Estimates for ideal, clean interfaces

{"compound": "cubic K3OI(100) with a HfO2(110) [Pca21] overlayer", "method": "ML-estimated r²SCAN+rVV10", "work of separation (WoS) [J m-2]": 2}
{"compound": "cubic LaS(100) with a hexagonal Os(10-10) overlayer", "method": "ML-estimated r²SCAN+rVV10", "work of separation (WoS) [J m-2]": 3.1}
{"compound": "cubic LiH(100) with a tetragonal CuBS2(110) overlayer", "method": "ML-estimated r²SCAN+rVV10", "work of separation (WoS) [J m-2]": 0.4}
{"compound": "cubic LaZn(100) with a tetragonal La2BiO2(103) overlayer", "method": "ML-estimated r²SCAN+rVV10", "work of separation (WoS) [J m-2]": 1.5}
{"compound": "monoclinic InTaO4(010) with a trigonal Ta2C(0001) overlayer", "method": "ML-estimated r²SCAN+rVV10", "remark": "this method failed a lab check: work of separation", "work of separation (WoS) [J m-2]": 2.9}
{"compound": "tetragonal MnO2(100) with a tetragonal Sn(101) overlayer", "method": "ML-estimated r²SCAN+rVV10", "remark": "this method failed a lab check: work of separation", "work of separation (WoS) [J m-2]": 1.2}
{"compound": "tetragonal InGaP2(001) [zincblende (100)] with a trigonal CaMg2Sb2(0001) overlayer", "method": "ML-estimated r²SCAN+rVV10", "work of separation (WoS) [J m-2]": 1.1}
{"compound": "cubic Ir(100) with an orthorhombic FeB(210) overlayer", "method": "ML-estimated r²SCAN+rVV10", "work of separation (WoS) [J m-2]": 4.9}